Surrogate-model predictions

{"formula": "ferroelectric orthorhombic HfO2", "case": "one Fe atom in an interstitial position paired with the Y-on-Hf substitution at nearest-neighbour distance", "xc": "ML-predicted HSE06", "remark": "shallow levels aren't counted", "-1/-3 level, VBM-referenced [eV]": 5.52}
{"formula": "hexagonal GaN", "case": "substitutional Ca on the Ga sublattice paired with a Ni_Ga substitution", "xc": "ML-estimated HSE06", "remark": "shallow levels aren't counted", "position of the -1/-2 level above the VBM [eV]": 1.58}
{"formula": "hafnon (HfSiO4)", "case": "nearest-neighbour configuration of the La-on-Hf substitution and the Te_O substitutional defect", "xc": "ML-predicted HSE06", "remark": "shallow levels aren't counted", "(+5/+4) level measured from the valence band maximum [eV]": 0.18}
{"formula": "anatase titanium dioxide", "sg": "I4_1/amd", "case": "complex formed by a missing O atom and vanadium in an interstitial position", "xc": "estimated DFT-HSE06", "remark": "shallow levels aren't counted", "ε(+2/+1) − Ev [eV]": 3.65}
{"formula": "Hf0.5Zr0.5O2 in hafnia's polar orthorhombic form, with Hf and Zr in alternate (001) planes", "case": "nearest-neighbor pair of substitutional N on the O sublattice and a Be atom occupying a Hf site", "xc": "ML-estimated HSE06", "remark": "shallow levels aren't counted", "+1/0 level relative to the VBM [eV]": 2.51}
{"formula": "4H-SiC", "case": "Ti atom occupying a Si site beside Cl replacing a C atom", "xc": "estimated HSE06", "remark": "shallow levels aren't counted", "ε(0/-1) − E_V [eV]": 2.73}
{"formula": "zinc-blende GaAs", "case": "W on Ga's site next to interstitial Fe", "xc": "surrogate HSE06", "remark": "shallow levels aren't counted", "+3/+2 level, VBM-referenced [eV]": 0.11}
{"formula": "w-AlN", "case": "Ca_Al-Be_i complex", "xc": "ML-estimated HSE06", "remark": "shallow levels aren't counted", "(+2/+1) level measured from the valence band maximum [eV]": 0.12}
{"formula": "diamond cubic Si", "sg": "Fd-3m", "case": "Ga_Si-Pd_Si complex", "xc": "ML-HSE06", "remark": "shallow levels aren't counted", "transition level for 0/-1 relative to the VBM [eV]": 0.78}
{"formula": "monoclinic ZrO2", "sg": "P21/c", "case": "Al-on-Zr substitution with the Be_Zr substitutional defect as its nearest neighbour", "xc": "estimated HSE06", "remark": "shallow levels aren't counted", "(+2/+1) level measured from the valence band maximum [eV]": 0.49}
{"formula": "InGaZnO4", "sg": "P2/m", "case": "1NN complex of a single W atom replacing In with Sc substituting for Ga, an ordered alloy", "xc": "ML-predicted HSE06", "remark": "shallow levels aren't counted", "transition level above valence band (+3/+2) [eV]": 2.03}
{"formula": "α-Al2O3", "case": "nearest-neighbor pair of interstitial N and substitutional Re on the Al sublattice", "xc": "estimated HSE06", "remark": "shallow levels aren't counted", "+5/+3 level relative to the VBM [eV]": 0.53}